Calculated results with some random noise added

When the La–Sn complex (La$_{Hf}$–Sn$_{Hf}$) in baddeleyite-type hafnia is calculated with approximate hybrid DFT (HSE06) (remark: the host may rearrange around La_Hf–Sn_Hf(+1)), the donor level (+1/0) above E$_v$ is 0.12 eV.
When P on Si's site next to interstitial H in HfSiO4 (I41/amd) is calculated with approximate hybrid DFT (HSE06), the transition level (+2/0) above E$_v$ is 4.3 eV.